Estimated by a model fitted to DFT

tetragonal CdAs2(100) grown on tetragonal TeO2(100) / ML-estimated r2SCAN+rVV10 / separation work 0.98 J m⁻²